Predictions of a model fitted to DFT (not calculations):

When Ta2AlC (0001)/RuSi (110) is calculated with ML-r²SCAN+rVV10 with HSE06 band edges (remark: this method failed a lab check), the p-type Schottky barrier height is 0.27 eV. We ran ML-r²SCAN+rVV10 with HSE06 band edges on Al (100)/Bi2TeO6 (010) (remark: this method failed a lab check) and found that its p-type Schottky barrier height is 2.84 eV. We ran ML-r²SCAN+rVV10 with HSE06 band edges on P6/mmm NbB2(10-11) on Pnnm FeSe2(101) (remark: this method failed a lab check) and found that its p-type Schottky barrier height is 0.82 eV. We ran ML-r²SCAN+rVV10 with HSE06 band edges on ScPt (110)/Cu2O (110) (remark: this method failed a lab check) and found that its p-type Schottky barrier height is 1.35 eV.